| compound | space group | system | method | remark | result |
|---|---|---|---|---|---|
| K3NbO4 (potassium niobium oxide) | P2/c | Ti(Nb) center, at the chemical potential limit most favorable to the defect | ML-r2SCAN with HSE06 band edges | further charges may be stable | E_form (EF at midgap) -0.28 eV |
| SrLaAsSe | R3m | interstitial H, in the growth that favours it most | ML-r2SCAN+rVV10 with HSE06 band edges | further charges may be stable | E_form (EF at midgap) 1.07 eV |
| La2O3 (lanthanum oxide) | P-3m1 | Hf(La) center, at the chemical potential limit most favorable to the defect | ML-r2SCAN with HSE06 band edges | further charges may be stable | E_form (EF at midgap) -0.39 eV |
| MgBeSn2As4 | I-4 | Dy on Mg's site, in the growth that favours it most | ML-r2SCAN+rVV10 with HSE06 band edges | further charges may be stable | E_form (EF at midgap) 1.98 eV |
| Ca2Al2Hf2O9 (calcium aluminum hafnium oxide) | Pbcn | N(O) center, at the chemical potential limit most favorable to the defect | ML-r2SCAN with HSE06 band edges | further charges may be stable | E_form (EF at midgap) 1.40 eV |
| Np4PuS10 | I4/m | Np vacancy, in the growth that favours it most | ML-r2SCAN with HSE06 band edges | further charges may be stable | E_form (EF at midgap) 2.71 eV |
| BaHI3O9 | P21/c | interstitial O, in the growth that favours it most | ML-r2SCAN with HSE06 band edges | further charges may be stable | E_form (EF at midgap) 1.42 eV |
| Al4SnS7 (aluminum tin sulfide) | Pc | Li(i) center | an ML model of the study of a defect (r2SCAN+rVV10, against HSE06's band edges) | further charges may be stable | mid-gap defect formation energy in the most favourable chemical-potential limit 0.30 eV |
| BAs | F-43m | Ge(As) center, at the chemical potential limit most favorable to the defect | ML-r2SCAN with HSE06 band edges | further charges may be stable | E_form (EF at midgap) 0.63 eV |
| SrB2C2 | I4/mcm | C on B's site, in the growth that favours it most | ML-r2SCAN with HSE06 band edges | further charges may be stable | E_form (EF at midgap) 0.03 eV |
| Zn2SiO4-I | - | H(i) center | an ML model of the study of a defect (r2SCAN, against HSE06's band edges) | further charges may be stable | mid-gap defect formation energy in the most favourable chemical-potential limit 0.43 eV |
| InS (indium sulfide) | I4/mmm | H(i) center | an ML model of the study of a defect (r2SCAN, against HSE06's band edges) | further charges may be stable | mid-gap defect formation energy in the most favourable chemical-potential limit 1.33 eV |
| Ag2GeS3 | Imm2 | Mn(Ag) center, at the chemical potential limit most favorable to the defect | ML-r2SCAN with HSE06 band edges | further charges may be stable | E_form (EF at midgap) 0.13 eV |
| SnGe7Te8 | R3m | Sb(Te) center, at the chemical potential limit most favorable to the defect | ML-r2SCAN+rVV10 with HSE06 band edges | further charges may be stable | E_form (EF at midgap) 0.21 eV |
| C6H13N3O2S | P-1 | O(i) center, at the chemical potential limit most favorable to the defect | ML-r2SCAN with HSE06 band edges | further charges may be stable | E_form (EF at midgap) 1.62 eV |
| AgCuAl2S4 (silver copper aluminum sulfide) | I-42m | N(S) center, at the chemical potential limit most favorable to the defect | ML-r2SCAN with HSE06 band edges | further charges may be stable | E_form (EF at midgap) 1.70 eV |
| Ra3(SbO4)2 | R-3m | Sn(Sb) center, at the chemical potential limit most favorable to the defect | ML-r2SCAN with HSE06 band edges | further charges may be stable | E_form (EF at midgap) 0.78 eV |
| LaGaO3 | Pnma | Mg on La's site, in the growth that favours it most | ML-r2SCAN with HSE06 band edges | further charges may be stable | E_form (EF at midgap) 1.13 eV |
| Ba2TiS4 | Pnma | Ho on Ba's site, in the growth that favours it most | ML-r2SCAN+rVV10 with HSE06 band edges | further charges may be stable | E_form (EF at midgap) 0.91 eV |
| Sr2Y(CO3)2F3 | Pbcn | H(i) center, at the chemical potential limit most favorable to the defect | ML-r2SCAN with HSE06 band edges | further charges may be stable | E_form (EF at midgap) 1.90 eV |
| Be3Zr2O7 (beryllium zirconium oxide) | P-42_1m | O(i) center, at the chemical potential limit most favorable to the defect | ML-r2SCAN with HSE06 band edges | further charges may be stable | E_form (EF at midgap) 2.15 eV |
| K3NaMo2O8 (potassium sodium molybdenum oxide) | C2/c | Ca(Mo) center | an ML model of the study of a defect (r2SCAN, against HSE06's band edges) | further charges may be stable | mid-gap defect formation energy in the most favourable chemical-potential limit 4.28 eV |
| Li8N2S | I41md | interstitial N, in the growth that favours it most | ML-r2SCAN with HSE06 band edges | further charges may be stable | E_form (EF at midgap) 1.90 eV |
| EuGaO3 (europium gallium oxide) | P6_3/mmc | Vac(O) center | an ML model of the study of a defect (r2SCAN, against HSE06's band edges) | further charges may be stable | mid-gap defect formation energy in the most favourable chemical-potential limit -0.30 eV |